Estimates, from a fitted model

Columns: ML-estimated bulk modulus K [GPa]; ML-estimated atomic volume [Å³]
Cr2PbPSb2S5 46.5, 22
Ge0.1Sn0.9 52, 28
nickel holmium indium silicide (NiHo2InSi2) 97, 19.2
MgBr2O6 21.3, 14.6
Rh2SO [P6_3/mmc, #194] 175, 12.9
OSb2 52, 22
Al0.95Sn0.05 intermetallic 75, 17.3
magnesium tellurite 63, 13.5